Estimated by a model fitted to DFT

La substituting for Sn paired with Si on the Sn site in rutile SnO2 was studied in surrogate HSE06 (remark: shallow levels aren't counted), where its +2/+1 level, VBM-referenced equals 0.03 eV. A complex of the B_Hf substitutional defect and W occupying one Hf site at nearest-neighbour separation in monoclinic HfO2 was studied in surrogate HSE06 (remark: shallow levels aren't counted), where its (-1/-2) level measured from the valence band maximum equals 4.97 eV. The nearest-neighbour configuration of the Na interstitial and one Sb atom in place of a host Si atom in diamond cubic Si [Fd-3m] was studied in surrogate HSE06 (remark: shallow levels aren't counted), where its transition level above valence band (+2/0) equals 0.98 eV. Sb on C's site next to Sn on Si's site in 4H-SiC was studied in ML-predicted HSE06 (remark: shallow levels aren't counted), where its ε(+2/+1) referenced to the valence band edge equals 0.16 eV. Within ML-predicted HSE06, the Ag_Ga-Be_Ga pair in zinc-blende GaSb (remark: shallow levels aren't counted) is found to have a thermodynamic 0/-1 level above the valence band of 0.08 eV. N at a site normally held by O in the first coordination shell of Sc occupying one Zn site in wurtzite ZnO was studied in ML-predicted HSE06 (remark: shallow levels aren't counted), where its +1/0 level, VBM-referenced equals 0.7 eV. One F atom in place of a host O atom as a nearest neighbour of one Li atom in an interstitial position in α-Al2O3 was studied in ML-HSE06 (remark: shallow levels aren't counted), where its 0/-2 level, VBM-referenced equals 7.77 eV. K on the B site next to Nb on the B site in h-BN was studied in ML-HSE06 (remark: shallow levels aren't counted), where its position of the +1/0 level above the VBM equals 1.67 eV. Within estimated HSE06, substitutional Mn on the Ga site immediately neighbouring an extra Cu atom between lattice sites in wurtzite GaN (remark: shallow levels aren't counted) is found to have a transition level above valence band (+2/+1) of 0.39 eV. The 1NN complex of W at a site normally held by Ga with the O interstitial in zinc-blende GaAs was studied in estimated HSE06 (remark: shallow levels aren't counted), where its transition level above valence band (+1/0) equals 0.99 eV. Within estimated HSE06, interstitial Be paired with an O_i interstitial in hexagonal La2O3 [P-3m1] (remark: shallow levels aren't counted) is found to have a thermodynamic +2/0 level above the valence band of 1.74 eV. Al occupying one Mo site next to a vacant Mo site in 2H-MoS2 was studied in estimated HSE06 (remark: shallow levels aren't counted), where its 0/-1 thermodynamic level (from VBM) equals 0.01 eV. Within estimated HSE06, interstitial H next to interstitial Na in alpha-quartz SiO2 [P3221] (remark: shallow levels aren't counted) is found to have a ε(+2/0) − E_V of 3.68 eV. Within estimated HSE06, substitutional Y on the Ti site immediately neighbouring C at an interstitial site in anatase TiO2 [I41/amd] (remark: shallow levels aren't counted) is found to have a position of the +1/0 level above the VBM of 3.37 eV. Within ML-estimated HSE06, a nearest-neighbor pair of substitutional Sn on the Cu sublattice and Ga in place of one Cu atom in Cu2O [Pn-3m] (remark: shallow levels aren't counted) is found to have a location of ε(+2/+1) above the valence band edge of 0.68 eV. A V_Ge vacancy next to a K_i interstitial in quartz-type GeO2 was studied in surrogate HSE06 (remark: shallow levels aren't counted), where its 0/-1 charge-state transition energy above the VBM equals 2.86 eV.